A fitted model's guesses for materials that may not exist (not first-principles results):

Q: What does ML-r2SCAN meta-GGA give for Cu1 N1 Ta4 (P-1, triclinic)?
A: The room-temperature resistivity is 69 μΩ·cm.

Task: estimate the ML-r2SCAN+U result for Ba3 Cr1 O9 Ta2 (C2/m, monoclinic) (at T = 300 K).
Answer: monoisotopic lattice thermal conductivity 5.1 W/mK

Q: What does ML-HSE06 hybrid DFT give for Ba1 Ca1 Pd2 Si1 Te1 (P-1, triclinic)?
A: The estimated band gap is 0.00 eV.

Q: What does ML-RPBE give for the (100) surface of Sc6In2O (Fm-3m)?
A: The RPBE-calculated nitrogen adsorption energy ΔE_N* is -3.51 eV.